Estimates, from a fitted model

# ML-estimated band gap [electronvolts]; ML-estimated coefficient of thermal conductivity [W/(m K)]; ML-estimated Debye temperature [K]; ML-estimated formation enthalpy [eV/atom]
KYCdSe3 | 2.55, 1.28, 195, -1.5
Ba6Sn3Se5S4 | 2.00, 0.69, 198, -1.7
Ge0.08O4Se4Ti0.92Y4 | 0.33, 1.74, 306, -2.9
Ca0.84Sn0.16Se | 2.39, 1.52, 284, -1.9
Tl4PdI6 | 1.47, 0.398, 95.5, -0.51
Ga3CuS2F2 | 2.20, 2.74, 278, -1.5
Ga2SnAg2Se6 | 1.65, 0.62, 191, -0.50
Lu4O12Si0.18Zr2.82 | 5.39, 2.33, 467, -3.8
LaSc2O4Cl [No. 123] | 5.22, 3.68, 434, -3.7
AgTi1.9Zr0.1P3O12 | 3.04, 2.47, 512, -2.6
LiKPtO3 | 2.00, 3.28, 308, -1.4
LiNb0.2Sb0.8O3 [R3c] | 3.96, 3.94, 541, -2.1
Cs5Ga3SiAs6 | 1.28, 0.92, 162, -0.60
HgAs2Se4 | 1.45, 0.70, 154, -0.17
Bi1.5Cr0.5MoO6 | 1.98, 1.34, 297, -1.8
Cs2DyCu2.85K0.15Te4 | 1.39, 0.65, 166, -0.9